Values estimated by a neural network for known or invented materials (not calculations).

monoclinic K<sub>5</sub>TlBr<sub>6</sub> [C2/m] by ML-r2SCAN+rVV10 -> hydrostatic pressure coefficient of the energy gap -20 meV/GPa
CaPdTeO6 [P-31c] by ML-DFT (r2SCAN) -> hydrostatic pressure coefficient of the energy gap 15 meV/GPa
orthorhombic NiZn<sub>3</sub>O<sub>6</sub> [Cmmm] by ML-r2SCAN+U -> hydrostatic pressure coefficient of the energy gap 1 meV/GPa
cubic Ba<sub>8</sub>Dy<sub>2</sub>Nb<sub>2</sub>SiO<sub>18</sub> [F-43m] by ML-DFT (r2SCAN) (remark: 4f levels left out) -> hydrostatic pressure coefficient of the energy gap 7 meV/GPa
BiB2RuS6O2 [Cmmm] by ML-DFT (r2SCAN) -> hydrostatic pressure coefficient of the energy gap -33 meV/GPa
tetragonal V<sub>4</sub>Co<sub>5</sub>As<sub>5</sub> [I-4] by ML-DFT (r2SCAN) -> hydrostatic pressure coefficient of the energy gap 3 meV/GPa
rhombohedral Mg<sub>2</sub>Sc<sub>3</sub>CoS<sub>8</sub> [R-3m] by ML-DFT (r2SCAN) -> hydrostatic pressure coefficient of the energy gap -7 meV/GPa
tetragonal CdZn<sub>4</sub>Te<sub>5</sub> [I-4m2] by ML-DFT (r2SCAN) -> hydrostatic pressure coefficient of the energy gap 82 meV/GPa
Tl2MoCl6 [I4/mmm] by ML-r2SCAN+U+rVV10 -> hydrostatic pressure coefficient of the energy gap -76 meV/GPa
orthorhombic NdCrSe<sub>3</sub> [Pnma] by ML-r2SCAN+U (remark: 4f levels left out) -> hydrostatic pressure coefficient of the energy gap -16 meV/GPa
monoclinic C<sub>4</sub>H<sub>12</sub>As<sub>2</sub>S<sub>2</sub>Mg [C2/c] by ML-r2SCAN+rVV10 -> hydrostatic pressure coefficient of the energy gap -12 meV/GPa
tetragonal Tl<sub>2</sub>MoBr<sub>4</sub> [P4/mmm] by ML-r2SCAN+rVV10 -> hydrostatic pressure coefficient of the energy gap -104 meV/GPa